Estimates, from a fitted model

Yes — the room-temperature ML-estimated band gap of Cu6SiSe5Cl is 2.2 electron volts. Yes — the room-temperature ML-estimated thermal conductivity of LiLa(TeO4)2 is 2.28 W/(m K).